Crystal; Symmetry; Theory; Rigidity modulus [GPa]
NaSr2IS6; Fm-3m; ML-r2SCAN; 17